Estimated by a model fitted to DFT

| compound | symmetry | case | functional | remark | result |
|---|---|---|---|---|---|
| diamond cubic Si | - | complex of a Pd_Si substitution and a Mn atom at an interstitial site | ML-estimated HSE06 | shallow levels aren't counted | transition level above valence band (+2/+1) 0.04 eV |
| bixbyite O3Y2 | Ia-3, No. 206 | diffusion of interstitial vanadium, net charge 0 | ML-DFT-r2SCAN | - | migration barrier 1.69 eV |
| wurtzite AlN | P63mc | substitutional O on the N sublattice beside substitutional C on the Al sublattice | ML-HSE06 | - | charge-conserving binding energy for C_Al(-1) + O_N(+1) → C_Al–O_N(0) 2.19 eV |
| 2H-WS2 | P63/mmc | nearest-neighbor pair of a C_i interstitial and a Ti atom occupying a W site | ML-HSE06 | - | binding energy of the 0 complex 2.38 eV |
| θ-Al2O3 | C2/m | Nb_Al-Ta_Al complex | ML-estimated HSE06 | shallow levels aren't counted | ε(+2/+1) above the valence band maximum 3.81 eV |
| tetragonal ZrO2 | - | Ca interstitial in charge state +2 | ML-r2SCAN | - | kinetic barrier to long-range diffusion 2.1 eV |
| HfSiO4 | I41/amd | substitutional F on the O sublattice next to Y at a Hf site | surrogate HSE06 | - | energy gain upon F_O(+1) + Y_Hf(-1) → F_O–Y_Hf(0) 0.65 eV |
| monoclinic HfO2 | P21/c | Ti_Hf-K_i pair | ML-HSE06 | - | binding energy of the neutral pair 2.59 eV |
| zinc-blende GaAs | - | first-neighbour pair formed by the Cl_i defect and a vacancy on the As sublattice | ML-HSE06 | shallow levels aren't counted | transition level above valence band (-1/-2) 1.21 eV |
| InGaAs2 | P-4m2 | substitutional I on the As sublattice diffusing with a As vacancy with charge +1, ordered zinc-blende | surrogate HSE06 | - | activation energy for migration 2.67 eV |
| rutile TiO2 | - | Te_O-Be_i pair | ML-predicted HSE06 | - | complex binding energy for total charge +1 0.04 eV |
| fluorite CaF2 | - | Y on Ca's site next to a vacancy of F | ML-predicted HSE06 | shallow levels aren't counted | position of the +1/0 level above the VBM 7.47 eV |
| hexagonal La2O3 | - | single Sc atom replacing La adjacent to Ba at a site normally held by La | surrogate HSE06 | - | binding energy with the Fermi level at mid-gap 0.22 eV |
| diamond | - | Cu_i-Ni_i pair | estimated HSE06 | shallow levels aren't counted | +2/+1 charge-state transition energy above the VBM 0.66 eV |
| zinc-blende SiGe | - | N at a Si site next to a Pd atom occupying a Ge site, an ordered alloy | estimated HSE06 | - | equilibrium binding energy at the valence band's top 0.81 eV |
| 4H-SiC | - | Ca(i) with charge +2 | ML-estimated HSE06 | - | rate-limiting migration barrier 2.49 eV |
| Ga2O3 | - | Fe interstitial with charge +4, β-phase | ML-predicted HSE06 | - | migration barrier 0.98 eV |
| bixbyite In2O3 | - | C at an interstitial site in the first coordination shell of the V_O defect | estimated HSE06 | - | binding energy (positive if they attract) (v_O(+2) + C_i(+2) → v_O–C_i(+4)) -0.53 eV |
| ZnO | - | substitutional Na on the Zn site adjacent to a vanadium interstitial defect | estimated DFT-HSE06 | - | binding energy of the complex (energy cost of separating the pair) for neutral defects 3.4 eV |
| cubic Sc2O3 | Ia-3 | Re on Sc's site next to interstitial K | ML-estimated HSE06 | - | E_B (neutral) 1.17 eV |
| wurtzite GaN | - | manganese atom occupying a gallium site paired with silicon at a nitrogen site | ML-HSE06 | - | charge-neutral pair binding energy 1.42 eV |
| zinc-blende ZnS | F-43m | Be interstitial beside substitutional Na on the Zn sublattice | ML-predicted HSE06 | - | complex binding energy, Na_Zn(-1) + Be_i(+2) → Na_Zn–Be_i(+1) 1.38 eV |
| Si3N4 | P63/m | interstitially diffusing As with charge 0, β-phase | ML-HSE06 | - | migration barrier 0.26 eV |
| tetragonal GeO2 | - | first-neighbour pair formed by Sc at a site normally held by Ge and a single Sr atom replacing Ge | surrogate HSE06 | - | reaction energy gain for Sc_Ge(0) + Sr_Ge(+1) → Sc_Ge–Sr_Ge(+1) 1.15 eV |
| BAs | - | interstitial Si atoms with charge 0, zinc-blende | surrogate r2SCAN | - | migration barrier 1.21 eV |
| SnO2 | P42/mnm | +4 state of interstitially diffusing Ta, rutile | ML-r2SCAN | - | migration barrier 1.33 eV |
| rhombohedral LaAlO3 | - | one Cr atom in an interstitial position with In on the Al sublattice as its nearest neighbour | ML-HSE06 | shallow levels aren't counted | +4/+3 level, VBM-referenced 0.63 eV |
| zinc-blende ZnSe | - | Mg on Zn's site next to O on Se's site | ML-HSE06 | - | energy lowering upon pairing, Mg_Zn(0) + O_Se(0) → Mg_Zn–O_Se(0) 0.46 eV |
| alpha-quartz SiO2 | P3221 | Sc on Si's site next to interstitial Cr | surrogate HSE06 | - | complex binding energy, Sc_Si(-1) + Cr_i(+1) → Sc_Si–Cr_i(0) 1.56 eV |
| ZnTe | F-43m | nearest-neighbor pair of interstitial K and Nb replacing a Zn atom | estimated HSE06 | shallow levels aren't counted | energy of the +1/0 transition above the valence band top 1.44 eV |
| BN | F-43m | titanium substituting for boron paired with a copper interstitial | ML-predicted HSE06 | - | complex binding energy with E_F at the valence band's top -0.98 eV |